a largely disordered PbPd gate on HfO2 was studied in ML-r²SCAN (remark: a learned potential made the glass; this method failed a lab check), where its effective work function equals 4.31 eV.
Ti5Ge3 in contact with Si(111) was studied in ML-r²SCAN with HSE06 band edges (remark: this method failed a lab check), where its electron barrier equals 0.36 eV.
ScAlCO (P3m1) (at 300 K) was studied in ML-r²SCAN+rVV10, where its isotopically pure lattice thermal conductivity equals 31.6 W/(m K).
Within ML-r²SCAN with HSE06's shift, amorphous B43W23La21Nb13 oxide (remark: a learned potential made the glass; this method failed a lab check) is found to have an estimated Tauc gap of 4.46 eV.
Within ML-r²SCAN, amorphous Co39Al32Nb9Y20 (remark: a learned potential made the glass) is found to have a density of 5.67 g/cm³.
calcium nitride (Ca3N2) (Pn-3m) (at 300 K) was studied in ML-r²SCAN, where its isotopically pure lattice thermal conductivity equals 6.6 W/(m K).
BaY2PtO5 (P4/mbm) was studied in ML-r²SCAN, where its hole mass equals 2.29 m_e.
Within ML-r²SCAN with HSE06 band edges, Ta2Se in contact with Si(001), with In segregation (remark: this method failed a lab check) is found to have an electron barrier of 0.45 eV.
Within ML-r²SCAN+rVV10, the (11-1) surface of LiSrSbS3 (P21/c) (from the bulk band edges) is found to have an ionization potential of 5.02 eV.
Within ML-r²SCAN+rVV10 with HSE06 band edges, a tellurium monovacancy in GeTb2Te4 (R-3m) (in the growth that favours it most) (remark: further charges may be stable) is found to have a formation energy with Fermi level in mid gap of 2.63 eV.
CoNi3Ga4 (I4/mmm) was studied in ML-r²SCAN, where its resistivity at 300 K equals 10.6 μΩ cm.
The (100) surface of Mn3O2(O2) (C2/c) was studied in ML-r²SCAN+U+rVV10, where its ionization potential equals 4.72 eV.